Predictions of a model fitted to DFT for materials that may not exist

crystal	theory	remark	static k value
Si0.79Ba0.21O0.72N0.72 glass	ML-r²SCAN	a learned potential made the glass	9.0